These calculated values have been blurred a little, so none is exact

approximate HSE06 hybrid DFT gives a complex of a nitrogen dopant on an oxygen site and a nitrogen dopant on an oxygen site in θ-Al2O3 a (0/+2) charge transition level below the CBM of 5 eV.